However they are worded, all statements below give machine-learned estimates of the named method's results, not calculations or measurements. Some random noise has been added.

For Al(111) on HfO2(001) (tetragonal zirconia structure) with 3/4 ML of F where the two meet (remark: not checked against measurements), the film-substrate work of separation (including relaxation, with the impurity remaining on the surface where it is more stable) at the ML-predicted r2SCAN level of theory is about 1.20 J/m2.
With ML-predicted r2SCAN+rVV10, the relaxed separation work for the Rh(001)-on-La2SiO5(-101) (X1 oxyorthosilicate structure) interface carrying Cl at an areal density of 11.0 nm^-2 (remark: this method failed a lab check: a work of adhesion's change between two substrates) is 0.9 J/m2.
If ML-predicted r2SCAN+rVV10 is used for Ru(0001) deposited over a sheet density of 4.7e14 Ti atoms per cm² on TaN(10-10) (tungsten carbide structure) (remark: this method has passed no lab check, and failed one on pairs that react), the resulting relaxed work of adhesion is about 3.43 J/m2.
System: the Ir(001)/ReO3(110) (rhenium trioxide structure) stack with Cl at 2.5 atoms per nm² between the layers (remark: this method has passed no lab check, and failed one on pairs that react); functional: ML-predicted r2SCAN+rVV10; film-substrate work of separation (including relaxation, with the impurity remaining on the surface where it is more stable): 1.10 J/m².
Here the relaxed separation work for Re(0001) deposited over 7.8 atoms/nm² of Mg on anti-anatase-type Mo2N(001) (remark: this method has passed no lab check, and failed one on pairs that react) is given by ML-predicted r2SCAN+rVV10 as 2.6 J/m².
The ML-predicted r2SCAN+rVV10 number for the relaxed work of separation of Au(001)/rock salt-type VN(110) with 11.3 Zr atoms per square nanometre between film and substrate (remark: this method has passed no lab check, and failed one on pairs that react) is 4.5 J/m2.
ML-predicted r2SCAN+rVV10 predicts the relaxed separation work (lower of the values for leaving the impurity on the film or on the substrate) for the Pt(001)/NaTaO3(120) (orthorhombic perovskite structure) junction incorporating B at a dose of 2.7e14 cm^-2 (remark: this method failed a lab check: a work of adhesion's change between two substrates) to be 1.3 J/m2.
For the Rh(001)/LiNbO3(11-20) (lithium niobate structure) boundary decorated with an amount of O equivalent to 1/4 ML (remark: not checked against measurements), the separation energy per unit area (after relaxation, impurity kept on the side that minimizes the energy) at the ML-predicted r2SCAN level of theory is 0.95 J/m².
For the relaxed work of separation for Al(001) on Al-ended AlB2(0001) (aluminium diboride structure) with Mn at an areal density of 9.7 nm^-2 trapped beneath the film (remark: not checked against measurements), the ML-predicted r2SCAN value is 3.65 J/m².
[ML-predicted r2SCAN] The relaxed work of separation (cost per unit area of detaching the film, with the impurity on the more favourable face) for A-type sesquioxide-type La2O3(0001) coated with Sb(0001), with C at an areal density of 5.8 nm^-2 at the boundary (remark: not checked against measurements) is 0.08 J/m2.
Going by ML-predicted r2SCAN, the work of separation for a film of Cr(110) on baddeleyite-type HfO2(-111) with S at 0.36 monolayer coverage at the interface (remark: not checked against measurements) should be about 0.20 J/m2.
